{"formula": "VGe2/ZnO (000-1) contact", "xc": "ML-r2SCAN with HSE06 band edges", "remark": "this method failed a lab check", "barrier height ΦBn [eV]": 0.12}
{"formula": "TiS/diamond (111) contact", "xc": "ML-r2SCAN with HSE06 band edges", "remark": "this method failed a lab check", "barrier height ΦBn [eV]": 3.98}
{"formula": "RuGa/diamond (110) contact", "xc": "ML-r2SCAN with HSE06 band edges", "remark": "this method failed a lab check", "barrier height ΦBn [eV]": 4.35}
{"formula": "V3Pt/c-BN (001) contact", "xc": "ML-r2SCAN with HSE06 band edges", "remark": "this method failed a lab check", "barrier height ΦBn [eV]": 3.39}
{"formula": "SrVO3/CdTe (001) contact", "xc": "ML-r2SCAN with HSE06 band edges", "remark": "this method failed a lab check", "barrier height ΦBn [eV]": 0.39}
{"formula": "Zr5Ge3/β-Ga2O3 (001) contact", "xc": "ML-r2SCAN with HSE06 band edges", "remark": "this method failed a lab check", "barrier height ΦBn [eV]": -0.03}
{"formula": "Ru/3C-SiC (001) contact", "xc": "ML-r2SCAN with HSE06 band edges", "remark": "this method failed a lab check", "barrier height ΦBn [eV]": 0.66}
{"formula": "V3Rh/AlGaSb2 (001) contact", "xc": "ML-r2SCAN with HSE06 band edges", "remark": "this method failed a lab check", "barrier height ΦBn [eV]": 0.60}
{"formula": "ZrNi2Si2 on diamond(111)", "xc": "ML-r2SCAN with HSE06 band edges", "remark": "this method failed a lab check", "barrier height ΦBn [eV]": 4.26}
{"formula": "ZrGa on ZnS(110)", "xc": "ML-r2SCAN with HSE06 band edges", "remark": "this method failed a lab check", "barrier height ΦBn [eV]": 1.11}
{"formula": "LaSi2/CdSe (0001) contact", "xc": "ML-r2SCAN with HSE06 band edges", "remark": "this method failed a lab check", "barrier height ΦBn [eV]": -0.55}
{"formula": "ZrCr2 on α-Ga2O3(0001)", "xc": "ML-r2SCAN with HSE06 band edges", "remark": "this method failed a lab check", "barrier height ΦBn [eV]": 0.20}
{"formula": "OsO2/BP (001) contact", "xc": "ML-r2SCAN with HSE06 band edges", "remark": "this method failed a lab check", "barrier height ΦBn [eV]": 1.16}
{"formula": "V3Sb on GaN(0001)", "xc": "ML-r2SCAN with HSE06 band edges", "remark": "this method failed a lab check", "barrier height ΦBn [eV]": 0.42}
{"formula": "Ni2In3/6H-SiC (000-1) contact", "xc": "ML-r2SCAN with HSE06 band edges", "remark": "this method failed a lab check", "barrier height ΦBn [eV]": 1.32}
{"formula": "Nb3Au2 on Ge(110)", "xc": "ML-r2SCAN with HSE06 band edges", "remark": "this method failed a lab check", "barrier height ΦBn [eV]": 0.57}
{"formula": "Yb3Ge5 on H-terminated diamond(111)", "xc": "ML-r2SCAN with HSE06 band edges", "remark": "this method failed a lab check", "barrier height ΦBn [eV]": 4.00}
{"formula": "LaZn4 on AlGaSb2(110)", "xc": "ML-r2SCAN with HSE06 band edges", "remark": "this method failed a lab check", "barrier height ΦBn [eV]": 0.37}
{"formula": "YGe/H-terminated diamond (111) contact", "xc": "ML-r2SCAN with HSE06 band edges", "remark": "this method failed a lab check", "barrier height ΦBn [eV]": 3.72}
{"formula": "Ti4P3/F-terminated diamond (001) contact", "xc": "ML-r2SCAN with HSE06 band edges", "remark": "this method failed a lab check", "barrier height ΦBn [eV]": 0.64}
{"formula": "TiS/CdS (0001) contact", "xc": "ML-r2SCAN with HSE06 band edges", "remark": "this method failed a lab check", "barrier height ΦBn [eV]": -0.15}
{"formula": "ZrZn/c-BN (110) contact", "xc": "ML-r2SCAN with HSE06 band edges", "remark": "this method failed a lab check", "barrier height ΦBn [eV]": 3.15}
{"formula": "Mo3Si/3C-SiC (001) contact", "xc": "ML-r2SCAN with HSE06 band edges", "remark": "this method failed a lab check", "barrier height ΦBn [eV]": 0.51}
{"formula": "V3Si/SiGe (110) contact", "xc": "ML-r2SCAN with HSE06 band edges", "remark": "this method failed a lab check", "barrier height ΦBn [eV]": 0.60}